compound  symmetry  functional  bulk modulus [GPa]
Ca6Ga2GeIr6  C2/m  ML-DFT-r2SCAN  94
ZrIrZnAl  F-43m  ML-DFT-r2SCAN  170
PtTc2Ti3O12  C2/m  ML-DFT-r2SCAN  233
Co2SbO6  P2  ML-DFT-r2SCAN  218
Sn2Ni2SrO7  P-62m  ML-r2SCAN+U  145
WPaSeS3  Pm  ML-r2SCAN+rVV10  53
Nd7CO10  P-1  ML-DFT-r2SCAN  117
Sb2P6H9NO9  P-1  ML-r2SCAN+rVV10  14.8